Crystal; Symmetry; System; Method; Remark; Result
K4SnO4; P-1; -; ML-r2SCAN meta-GGA; -; electron effective mass 0.48 m_e
Ti2FeSiSnIr5; Pm, #6; (11-1) facet; ML-r2SCAN meta-GGA; -; work function Φ 4.49 eV
cubic cobalt aluminide (110) with a hexagonal tantalum diboride (10-11) overlayer; -; -; ML-r2SCAN+rVV10; this method failed a lab check; work of interfacial separation 3.60 J/m^2
HgSO4; Pmn21, #31; calculated at 300 K; ML-r2SCAN meta-GGA; -; k_L (no isotope scattering) 1.04 W/(m K)
amorphous Sr44Ge29Te27; -; -; ML-r2SCAN+rVV10; a learned potential made the glass; dens. 4.63 g/cm³
Fd-3m ZnAl2O4(110) on I-43d Bi4Si3O12(110); -; -; ML-r2SCAN+rVV10 with HSE06 band edges; -; VBO (ZnAl2O4 − Bi4Si3O12) -0.32 eV
C12H19SeF7; P21, #4; -; ML-r2SCAN+rVV10; -; estimated band gap 4.45 eV
amorphous Mg62Fe26B12 oxide; -; -; ML-r2SCAN with HSE06's shift; "a learned potential made the glass; this method failed a lab check"; estimated band gap energy by the Tauc method 4.18 eV
amorphous Hf2Sc2O7 on monolayer WSe2; -; -; ML-r2SCAN with hybrid band edges; "a learned potential made the glass; this method failed a lab check"; CBO (Hf2Sc2O7 − WSe2) 1.81 eV
Ac9AlFe9Rh6; C2, #5; Rh and Ac on each other's sites, charge: 0; ML-r2SCAN meta-GGA; -; formation energy of a pair of neighbouring anti-site defects 2.95 eV
SrCu2Ga3; Cmcm, #63; -; ML-r2SCAN meta-GGA; -; bulk modulus B_0 78 GPa
Ba3Zr2S7; I41md, #109; calculated at 300 K; ML-r2SCAN+rVV10; -; k_L (no isotope scattering) 1.02 W/(m K)
silicon (001) covered by dicobalt silicide, with interfacial Se; -; -; ML-r2SCAN with HSE06 band edges; this method failed a lab check; n-type Schottky barrier height 0.45 eV
Na2BaMgI6; Pc, #7; (010) facet; ML-r2SCAN meta-GGA; -; surface formation energy 0.17 J/m^2
La2GeRuO8; C2, #5; Ru and Ge on each other's sites, charge: 0; ML-r2SCAN meta-GGA; -; formation energy of a pair of neighbouring anti-site defects 0.91 eV
C2F12Br4HgN6; C2/c, #15; -; ML-r2SCAN+rVV10; -; effective mass (holes) 5.9 m_e
Ba2Na2NdMo4O13; C2/c, #15; (111) facet; ML-r2SCAN meta-GGA; -; surface formation energy 1.20 J/m^2
Rb6Ir3Pb3Br23; Cm; -; ML-r2SCAN+rVV10; -; estimated band gap 1.14 eV
amorphous Si52Sb29W19 oxide; -; -; ML-r2SCAN meta-GGA; a learned potential made the glass; static dielectric constant 7.18
RbNbNiS3; P21/m; (100) surface; ML-RPBE; -; energy of carbon adsorption with the revised Perdew–Burke–Ernzerhof (RPBE) functional 4.49 eV
1L-PtSe2 on an indium (101) electrode; -; -; ML-r2SCAN+rVV10 with HSE06 band edges; this method failed a lab check; n-type Schottky barrier height 0.62 eV
AgZnNiF6; C2/c, #15; -; ML-r2SCAN+U; without LO-TO splitting; maximum zone-center phonon frequency (no LO-TO splitting) 471 1/cm
C32H34N4O6; P-1, #2; -; ML-r2SCAN meta-GGA; without LO-TO splitting; maximum zone-center phonon frequency (no LO-TO splitting) 3213 1/cm
beta-W; -; dilute Pd solute; ML-r2SCAN meta-GGA; -; solution energy relative to the elemental solute 0.66 eV
melt-quenched amorphous Ag51Y15Te34; -; -; ML-r2SCAN+rVV10; a learned potential made the glass; formation energy -0.38 eV atom⁻¹
YMnCoO6; C2/c, #15; -; ML-r2SCAN+U and HSE06; -; optical permittivity ε_opt 6.13
Hf2Pd4C3O6; P4/mmm, #123; -; ML-DFT (PBEsol); -; ρ(300 K) 23.0 μΩ-cm
C12H26N2O10; P-1, #2; -; ML-r2SCAN+rVV10; -; effective mass (holes) 12.3 m_e
junction between AlxGa1−xAs (x = 0.3125) and InxAl1−xP (x = 0.375), coherently strained to (110)-oriented GaSb; -; -; ML-HSE06 with spin–orbit coupling; this method failed a lab check; VBO (Al0.3125Ga0.6875As − In0.375Al0.625P) 0.47 eV
Zn2InO2N; P3m1, #156; -; ML-HSE06 hybrid DFT; -; formation energy from the elements -0.97 eV atom⁻¹
Ca4V9C19; Cmmm, #65; V and C on each other's sites, charge: 0; ML-r2SCAN meta-GGA; -; formation energy of a pair of neighbouring anti-site defects 4.05 eV
LiCa3Ti5Ta3O21; Cmc21, #36; (201) facet; ML-r2SCAN meta-GGA; -; surface formation energy 1.14 J/m^2